Mn3MgSb8S24 [P-31m, No. 162] was studied in ML-DFT-r2SCAN, where its bulk modulus equals 28.4 GPa. BrInAs2 [Fd-3m, No. 227] was studied in ML-r2SCAN+rVV10, where its bulk modulus equals 43.8 GPa. Sn3InTi12 [Pmmm, No. 47] was studied in ML-DFT-r2SCAN, where its bulk modulus equals 110 GPa. Fe8HfSc3 [R3m, No. 160] was studied in ML-DFT-r2SCAN, where its bulk modulus equals 125 GPa. Ga2Pd9Cu [P4/mmm] was studied in ML-DFT-r2SCAN, where its bulk modulus equals 177 GPa. Within ML-DFT-r2SCAN, Ga3MgGeN5 [P2221, No. 17] is found to have a bulk modulus of 182 GPa. Within ML-DFT-r2SCAN, Ni12SrB6 [R-3m, No. 166] is found to have a bulk modulus of 197 GPa. Zr2WO4(PO4)2 (zirconium tungstate phosphate) [Pbcn, No. 60] was studied in ML-DFT-r2SCAN, where its bulk modulus equals 65 GPa. Within ML-r2SCAN+U, W4KO8 [Amm2, No. 38] is found to have a bulk modulus of 179 GPa. Ga2Mo3B4 [Immm, No. 71] was studied in ML-DFT-r2SCAN, where its bulk modulus equals 243 GPa. Within ML-DFT-r2SCAN, InZr2As [P-1, No. 2] is found to have a bulk modulus of 103 GPa. Ru3InAl4Lu8 [Fm-3m, No. 225] was studied in ML-DFT-r2SCAN, where its bulk modulus equals 94 GPa. Au2Ti4Zr4CO3 [R-3, No. 148] was studied in ML-DFT-r2SCAN, where its bulk modulus equals 179 GPa. ZnNaN [P4/nmm, No. 129] was studied in ML-DFT-r2SCAN, where its bulk modulus equals 79 GPa. Al5Ge5Bi3N2 [R3m, No. 160] was studied in ML-r2SCAN+rVV10, where its bulk modulus equals 62 GPa. Ag2HfTeO6 [Fm-3m] was studied in ML-DFT-r2SCAN, where its bulk modulus equals 188 GPa. Within ML-DFT-r2SCAN, CuFeB2 [Amm2] is found to have a bulk modulus of 220 GPa. Pt5Ti4Mg [P4/mmm, No. 123] was studied in ML-DFT-r2SCAN, where its bulk modulus equals 185 GPa. Within ML-r2SCAN+U, Sc7Fe13O7 [C2/m] is found to have a bulk modulus of 151 GPa. Within ML-r2SCAN+U, Zn2NiSiO4(OH)2 [P21/c] is found to have a bulk modulus of 104 GPa. Hg2Te10Os6Se3 [Pccm] was studied in ML-r2SCAN+rVV10, where its bulk modulus equals 115 GPa. Au3CoHf4 [P4/mmm, No. 123] was studied in ML-DFT-r2SCAN, where its bulk modulus equals 152 GPa. PdNb3Ti2 [P-1, No. 2] was studied in ML-DFT-r2SCAN, where its bulk modulus equals 158 GPa. Ca2GaSbO6 [R3] was studied in ML-r2SCAN+rVV10, where its bulk modulus equals 158 GPa.